Sc3Cr2Mn7 (space group R-3m) was studied in ML-r²SCAN, where its plasma frequency equals 2.0 eV.